Estimated by a model fitted to DFT

[ML-predicted HSE06] wurtzite BeO (P63mc), Hf on Be's site next to interstitial N: pair binding energy at total charge +1 = 2.86 eV
[estimated HSE06] zinc-blende CdTe, Mn interstitial beside an extra, interstitial Cl atom: energy released by the reaction Cl_i(+1) + Mn_i(+1) → Cl_i–Mn_i(+2) = 0.24 eV
[surrogate HSE06] wurtzite ZnO (P63mc), Cu at a site normally held by Zn immediately neighbouring the Re_Zn substitutional defect: binding energy (positive if they attract) (between neutral defects) = 0.63 eV
[ML-predicted HSE06] rutile TiO2, nearest-neighbor pair of a vacancy on the oxygen site and sulfur in place of one oxygen atom: energy gain upon S_O(0) + v_O(0) → S_O–v_O(0) = 0.07 eV
[ML-estimated HSE06] wurtzite GaN (P63mc), Nb-on-Ga substitution paired with substitutional Nb on the Ga site at nearest-neighbour distance: binding energy (positive if they attract) (Nb_Ga(+2) + Nb_Ga(+2) → Nb_Ga–Nb_Ga(+4)) = -1.64 eV
[ML-predicted HSE06] monoclinic ZrO2, interstitial K adjacent to the Si_Zr substitutional defect: binding energy with the Fermi level at the conduction band's bottom = 0.38 eV
[surrogate HSE06] β-Ga2O3, Ca on Ga's site next to Te on O's site: energy lowering upon pairing, Ca_Ga(-1) + Te_O(+2) → Ca_Ga–Te_O(+1) = 1.26 eV
[surrogate HSE06] 4H-SiC, Ag at a site normally held by Si as a nearest neighbour of Sc substituting for Si: defect-pair binding energy for Ag_Si(-1) + Sc_Si(-1) → Ag_Si–Sc_Si(-2) = -0.23 eV
[ML-estimated HSE06] bixbyite In2O3, first-neighbour pair formed by the N interstitial and the Fe_In substitutional defect: complex binding energy with E_F at the host's own trapped hole's level = -0.15 eV
[estimated HSE06] HfO2 (Pca21), complex of carbon substituting for oxygen and an iron interstitial: binding energy with pair and constituents neutral = 2.47 eV
[estimated HSE06] alpha-quartz SiO2 (P3221), B on Si's site next to Br on O's site: binding energy associated with B_Si(-1) + Br_O(-1) → B_Si–Br_O(-2) = -0.26 eV
[surrogate HSE06] quartz-type GeO2, nearest-neighbor pair of tellurium replacing an oxygen atom and iron substituting for germanium: binding energy for E_F pinned at the conduction band's bottom = 0.66 eV
[ML-estimated HSE06] sapphire (Al2O3), Ni_Al-Co_i complex: binding energy in the neutral charge state = 5.72 eV
[ML-predicted HSE06] diamond cubic Si (Fd-3m), Sb substituting for Si immediately neighbouring one K atom in an interstitial position: binding energy for all-neutral constituents = -0.12 eV
[ML-predicted HSE06] cubic CeO2, Ti at a site normally held by Ce in the first coordination shell of substitutional C on the O site: pair binding energy (C_O(+4) + Ti_Ce(0) → C_O–Ti_Ce(+4)) = 1.8 eV
[surrogate HSE06] wurtzite AlN (P63mc), Y occupying one Al site paired with Mn occupying one Al site at nearest-neighbour distance: charge-neutral pair binding energy = 0.21 eV
[ML-HSE06] β-Si3N4, Hf on Si's site next to Zr on Si's site: energy gain upon Hf_Si(-1) + Zr_Si(-1) → Hf_Si–Zr_Si(-2) = 0.43 eV
[ML-HSE06] InGaZnO4 (P2/m), substitutional La on the In site adjacent to the Mg-on-Zn substitution, an ordered alloy: binding energy of the 0 complex = 0.01 eV
[ML-HSE06] zinc-blende ZnSe, Ge_Zn substitutional defect with one P atom in place of a host Zn atom as its nearest neighbour: binding energy (positive if they attract) (between neutral defects) = 0.4 eV
[surrogate HSE06] diamond, Zn substituting for C in the first coordination shell of a single Mg atom replacing C: binding energy for all-neutral constituents = 6.73 eV
[ML-predicted HSE06] cubic GaAs, Sc substituting for Ga and the P-on-As substitution on neighbouring sites: binding energy (positive if they attract) (P_As(0) + Sc_Ga(0) → P_As–Sc_Ga(0)) = 0.13 eV
[ML-estimated HSE06] zinc-blende BAs, Nb at a site normally held by B directly beside an interstitial Co atom: E_B (neutral) = 0.58 eV
[ML-predicted HSE06] HfZrO4 (Pc), Li on Hf's site next to a vacancy of Hf, an ordered alloy: binding energy (positive if they attract) (Fermi level at the conduction band's bottom) = -1.26 eV
[ML-predicted HSE06] hexagonal La2O3, indium in place of one lanthanum atom paired with interstitial cobalt: complex binding energy, In_La(0) + Co_i(+1) → In_La–Co_i(+1) = 0.46 eV